Surrogate-model predictions

crystal; theory; remark; result
Ta2Ni(110) (I4/mcm)/As(0001) (R-3m) interface; ML-predicted r2SCAN+rVV10; -; work of separation (WoS) 3.32 J/m2
Nb3B4(001) (Immm)/KHgF3(100) (Pm-3m) interface; ML-predicted r2SCAN+rVV10; this method failed a lab check: work of separation; work of separation (WoS) 4.25 J/m2
SiSe2(010) (Ibam)/GeTe(110) (Fm-3m) interface; ML-predicted r2SCAN+rVV10; -; work of separation (WoS) 0.22 J/m2
LaCu2(0001) (P6/mmm)/FeRh(100) (Pm-3m) interface; ML-predicted r2SCAN+rVV10; -; work of separation (WoS) 3.62 J/m2
AlTi4N3(0001) (P6_3/mmc)/Mn2Au(001) (I4/mmm) interface; ML-predicted r2SCAN+rVV10; -; work of separation (WoS) 3.81 J/m2
R-3m NaRhO2(10-14) on F-43m YNiBi(110); ML-predicted r2SCAN+rVV10; -; work of separation (WoS) 2.02 J/m2
Cu(100) (Fm-3m)/PrHg(100) (Pm-3m) interface; ML-predicted r2SCAN+rVV10; -; work of separation (WoS) 2.57 J/m2
Hf(0001) in contact with Mg-terminated KMgF3(001) (cubic perovskite type); ML-predicted r2SCAN+rVV10; this method failed a lab check: a work of adhesion's change between two substrates; interfacial cleavage energy 0.88 J/m2
Li(110) on YAlO3(001) (orthorhombic perovskite structure); ML-predicted r2SCAN+rVV10; this method failed a lab check: a work of adhesion's change between two substrates; interfacial cleavage energy 1.35 J/m2
PrCd(110) (Pm-3m)/LaCuOS(001) (P4/nmm) interface; ML-predicted r2SCAN+rVV10; this method failed a lab check: work of separation; work of separation (WoS) 2.14 J/m2
P42/nmc HfO2(001) on Fm-3m RbBr(100); ML-predicted r2SCAN+rVV10; -; work of separation (WoS) 0.45 J/m2
VIr3(111) (Pm-3m)/HfIr3(111) (Pm-3m) interface; ML-predicted r2SCAN+rVV10; -; work of separation (WoS) 6.33 J/m2
Rh(110) (Fm-3m)/InAs(110) (F-43m) interface; ML-predicted r2SCAN+rVV10; this method failed a lab check: work of separation; work of separation (WoS) 2.77 J/m2
ScSb(100) (Fm-3m)/Ti3SiC2(0001) (P6_3/mmc) interface; ML-predicted r2SCAN+rVV10; -; work of separation (WoS) 2.79 J/m2
Fm-3m ScSe(100) on I4/mcm Ta2Ni(211); ML-predicted r2SCAN+rVV10; -; work of separation (WoS) 2.26 J/m2
P-3m1 MgI2(0001) on I4/mmm La2O2Te(101); ML-predicted r2SCAN+rVV10; -; work of separation (WoS) 0.24 J/m2
Ta2C(01-11) (P-3m1)/CaP(10-10) (P-62m) interface; ML-predicted r2SCAN+rVV10; this method failed a lab check: work of separation; work of separation (WoS) 2.16 J/m2
P63/mmc AuSn(10-11) on Cmcm ScGe(111); ML-predicted r2SCAN+rVV10; -; work of separation (WoS) 1.61 J/m2
ThSe(100) (Fm-3m)/KZnF3(110) (Pm-3m) interface; ML-predicted r2SCAN+rVV10; this method failed a lab check: work of separation; work of separation (WoS) 1.07 J/m2
Al(001) on SiO2(110) (rutile structure); ML-predicted r2SCAN+rVV10; this method failed a lab check: a work of adhesion's change between two substrates; interfacial cleavage energy 0.95 J/m2
P4/mmm CuAu(110) on Pnma SrZnO2(101); ML-predicted r2SCAN+rVV10; this method failed a lab check: work of separation; work of separation (WoS) 1.22 J/m2
Pd3S(001) (Cmcm)/As2Se3(010) (P2_1/c) interface; ML-predicted r2SCAN+rVV10; this method failed a lab check: work of separation; work of separation (WoS) 1.31 J/m2
AgI(100) (F-43m)/Cu2CdSnS4(001) (I-42m) interface; ML-predicted r2SCAN+rVV10; -; work of separation (WoS) 0.4 J/m2
K(110) in contact with V-terminated VB2(0001) (aluminium diboride type); ML-predicted r2SCAN+rVV10; this method has passed no lab check, and failed one on pairs that react; interfacial cleavage energy 0.82 J/m2